ML estimates for materials that may not exist

ML-DFT-HSE06 run on triclinic BaCuP2O7 in P-1, missing Ba atom (remark: further charges may be stable) finished: (0/+1) defect level above the top of the valence band = 0.28 eV
ML-r²SCAN+rVV10 with HSE06 band edges run on monoclinic As2SeS2 in P21/c, F substitutional on Se (remark: further charges may be stable) finished: (0/+1) defect level above the top of the valence band = 1.08 eV
ML-r²SCAN with HSE06 band edges run on tetragonal In2NP in P-4m2, Ce substitutional on In (remark: further charges may be stable) finished: (0/+1) defect level above the top of the valence band = 0.50 eV
ML-DFT-HSE06 run on monoclinic ordered LiAlSe0.5S1.5 in C2, Sc substitutional on Se (remark: further charges may be stable) finished: (0/+1) defect level above the top of the valence band = 2.58 eV